Surrogate-model predictions

Pnnm Pd2B(010) on Fm-3m Ir2P(111)
functional: ML-predicted r2SCAN+rVV10
work of separation per unit area: 3.23 J/m^2

TaN(100) [Fm-3m]/RbLuS2(10-11) [R-3m] stack
functional: ML-predicted r2SCAN+rVV10
remark: this method failed a lab check: work of separation
work of separation per unit area: 0.59 J/m^2

interface between Li(110) and MgSiN2(100)
functional: ML-predicted r2SCAN+rVV10
remark: this method failed its lab check
interface separation energy: 1.7 J/m^2

Co2MnSn(110) [Fm-3m]/Cs2O(10-14) [R-3m] stack
functional: ML-predicted r2SCAN+rVV10
remark: this method failed a lab check: work of separation
work of separation per unit area: 0.93 J/m^2

interface between Ni(111) and SrO-ended SrTiO3(001)
functional: ML-predicted r2SCAN+rVV10
remark: this method failed a lab check: a work of adhesion's change between two substrates
interface separation energy: 1.09 J/m^2

SrTl(111) [Pm-3m]/RuP2(010) [Pnnm] stack
functional: ML-predicted r2SCAN+rVV10
remark: this method failed a lab check: work of separation
work of separation per unit area: 1.83 J/m^2

VTc(110) [Pm-3m]/MgAg(100) [Pm-3m] stack
functional: ML-predicted r2SCAN+rVV10
work of separation per unit area: 2.66 J/m^2

Au(100) [Fm-3m]/TiO(20-1) [C2/m] stack
functional: ML-predicted r2SCAN+rVV10
work of separation per unit area: 2.68 J/m^2

interface between K(110) and ReB2(11−20)
functional: ML-predicted r2SCAN+rVV10
remark: this method has passed no lab check, and failed one on pairs that react
interface separation energy: 1.44 J/m^2

NiSi(001) [Pnma]/ScB2(10-11) [P6/mmm] stack
functional: ML-predicted r2SCAN+rVV10
work of separation per unit area: 2.96 J/m^2

Pb(110) [Fm-3m]/TaTe2(20-1) [C2/m] stack
functional: ML-predicted r2SCAN+rVV10
work of separation per unit area: 0.62 J/m^2

BaAgP(11-20) [P6_3/mmc]/Li3Sb(111) [Fm-3m] stack
functional: ML-predicted r2SCAN+rVV10
work of separation per unit area: 0.93 J/m^2